Estimates from a network trained on simulations for possibly hypothetical materials (not simulated directly).

monoclinic Ni8H20N2O9 in P2_1, #4; ML-r²SCAN+rVV10; hole mass: 9.8 mₑ
In0.3125Al0.4375Ga0.25As0.8125Sb0.1875/Al0.4375Ga0.5625As0.4375Sb0.5625 heterojunction (substrate: In0.375Al0.625As(001)); ML-HSE06 with spin–orbit coupling (remark: this method failed a lab check); valence-band edge of In0.3125Al0.4375Ga0.25As0.8125Sb0.1875 above that of Al0.4375Ga0.5625As0.4375Sb0.5625: -0.31 eV